Values estimated by a neural network for materials that may not exist.

[ML-HSE06 with spin–orbit coupling] junction between AlxGa1−xSb (x = 0.375) and AlSb, pseudomorphic on Cd0.0625Mg0.9375Se(110) (remark: this method failed a lab check): ΔEv (first layer relative to the second layer) = 0.3 eV
[ML-HSE06 with spin–orbit coupling] junction between MgS1−xTex (x = 0.9375) and Zn0.375Cd0.5625Mg0.0625Se, pseudomorphic on Zn0.5Cd0.5Te(001) (remark: this method failed a lab check): ΔEv (first layer relative to the second layer) = 0.0 eV
[ML-HSE06 with spin–orbit coupling] junction between InxAl1−xAs (x = 0.125) and InAs1−xPx (x = 0.0625), pseudomorphic on InP(001) (remark: this method failed a lab check): ΔEv (first layer relative to the second layer) = -0.4 eV
[ML-HSE06 with spin–orbit coupling] In0.5625Ga0.4375As0.875P0.125/GaAs0.9375P0.0625 on GaAs(001) (remark: this method failed a lab check): ΔEv (first layer relative to the second layer) = 0.2 eV
[ML-HSE06 with spin–orbit coupling] junction between Si1−xGex (x = 0.28125) and Si0.21875Ge0.65625Sn0.125, pseudomorphic on Si0.75Ge0.25(001) (remark: this method failed a lab check): ΔEv (first layer relative to the second layer) = -0.8 eV
[ML-HSE06 with spin–orbit coupling] Si0.9375Sn0.0625/Si0.5625Ge0.4375 on Si0.21875Ge0.78125(110) (remark: this method failed a lab check): ΔEv (first layer relative to the second layer) = -0.1 eV
[ML-HSE06 with spin–orbit coupling] junction between In0.25Ga0.75As0.625P0.375 and In0.5Ga0.5As0.1875P0.8125, pseudomorphic on GaAs(110) (remark: this method failed a lab check): ΔEv (first layer relative to the second layer) = 0.2 eV
[ML-HSE06 with spin–orbit coupling] junction between InxAl1−xAs (x = 0.0625) and InxAl1−xAs (x = 0.9375), pseudomorphic on InP(110) (remark: this method failed a lab check): ΔEv (first layer relative to the second layer) = -0.5 eV
[ML-HSE06 with spin–orbit coupling] junction between Si1−xGex (x = 0.03125) and Ge, pseudomorphic on Si0.375Ge0.625(001) (remark: this method failed a lab check): ΔEv (first layer relative to the second layer) = -0.7 eV
[ML-HSE06 with spin–orbit coupling] junction between ZnxMg1−xS (x = 0.0625) and InxAl1−xP (x = 0.9375), pseudomorphic on InP(001) (remark: this method failed a lab check): ΔEv (first layer relative to the second layer) = -1.7 eV
[ML-HSE06 with spin–orbit coupling] ZnSe/In0.6875Ga0.3125As0.5P0.5 on GaSb(001) (remark: this method failed a lab check): ΔEv (first layer relative to the second layer) = -0.5 eV
[ML-HSE06 with spin–orbit coupling] junction between MgS1−xSex (x = 0.0625) and AlSb, pseudomorphic on InP(001) (remark: this method failed a lab check): ΔEv (first layer relative to the second layer) = -2.5 eV